Machine-learning estimates for known or invented materials

When BiLuO3/BaZrO3 on LaSc0.5In0.5O3(001) is calculated with an ML model of a dielectric-dependent hybrid with spin–orbit coupling (remark: this method failed a lab check), the ΔE$_{v}$ (BiLuO$_{3}$ relative to BaZrO$_{3}$) is 1.25 eV. We ran ML-r2SCAN+rVV10 on a (001)-oriented BaBi$_{4}$KPtRh$_{3}$ surface (space group P-1, #2) and found that its WF is 2.46 eV.